Estimated by a model fitted to DFT

[estimated HSE06] rhombohedral perovskite lanthanum aluminate, Va_Al-Cl_i associate: E_bind (Va_Al²⁻ + Cl_i⁺ → (Va_Al-Cl_i)⁻, energy released on pairing) = 2.93 eV
[ML-estimated r2SCAN] zinc-blende aluminum arsenide (No. 216), vacancy-mediated N diffusion on the As sublattice, singly negative: migration barrier = 2.56 eV